ML-r²SCAN+rVV10 with HSE06 band edges gives the orthorhombic K₂SO₄ (100)/orthorhombic BaAu₂P₄ (001) heterojunction a valence band offset ΔEv (positive if lower in the substrate) of -3.0 eV. ML-r²SCAN+rVV10 predicts that cubic NaCl (110) on top of hexagonal MoSe₂ (0001) (remark: this method failed a lab check) has a work of separation W_sep of 0.2 J/m^2. ML-r²SCAN+U on a learned potential's paths gives O migration by the vacancy mechanism in GaMo2W4O19 (space group C2/m) (charge: -2, path: the easiest) an activation barrier for hopping of 1.0 eV. ML-r²SCAN and r²SCAN+rVV10 gives Zn₃BeSe₄ (space group #160) a total (electronic + ionic) dielectric constant of 9. ML-r²SCAN+rVV10 predicts that Pnma Sr2Si(010) on Pnma MoO3(100) (remark: this method failed a lab check) has a work of separation W_sep of 2.6 J/m^2. ML-r²SCAN+rVV10 predicts that glassy silicon zirconium aluminum oxide (Zr/(Si+Zr+Al) = 0.26, Al/(Si+Zr+Al) = 0.1) (remark: a learned potential made the glass) has a volumetric mass density of 3.0 g cm⁻³. ML-HSE06 predicts that TcHBrF6 (space group P1) has an estimated energy band gap of 3.4 eV. ML-HSE06+SOC gives Ge/In0.25Al0.75As on InP(001) (remark: this method failed a lab check) a conduction band offset ΔEc (positive if lower in the first layer) of 0.6 eV. an ML model of the study of a defect (r²SCAN, against HSE06's band edges) gives interstitial Al in Ag2CdSiS4 (space group Pmn21) (remark: further charges may be stable) an E_form (mid-gap Fermi level, growth conditions favoring the defect) of 3.5 eV. ML-HSE06 gives KRbHg₂C₆N₆O₆ (space group #6) an estimated energy band gap of 4.1 eV. ML-r²SCAN+rVV10 predicts that Sr3Ce2ZrP6 (space group C2/m) has an average electron effective mass of 6 m_0. ML-r2SCAN gives Ga₄Si₃Sn₉PtO₂₂ (space group #166) (remark: without LO-TO splitting) a top zone-centre optical mode of 976 cm-1. ML-r2SCAN predicts that the amorphous HfSiO₄/crystalline Ir₃ZrN₄ interface, with 7 O/nm² at the interface (remark: a learned potential made the glass) has an unrelaxed Wad of 2.2 J/m^2. ML-r2SCAN gives Np₃ScSi₃N₁₀ (space group #12) a mh* of 5 m_0. ML-r²SCAN with HSE06 band edges gives a Sn atom occupying a Sb lattice site (Sn_Sb) in YPdSb (space group #216) (remark: further charges may be stable) a (0/−) acceptor level above the valence band of 0.0 eV. ML-r²SCAN+rVV10 with HSE06 band edges gives Fm-3m ThN(100) on Cmc21 K2Se3(010) (remark: this method failed a lab check) an n-type Schottky barrier of 0.3 eV.